Machine-learning estimates, not calculations

Crystal  Case  Functional  Remark  Transition level above valence band (0/-2) [eV]
α-Al2O3  F on O's site next to interstitial Cu  ML-HSE06  shallow levels aren't counted  7.57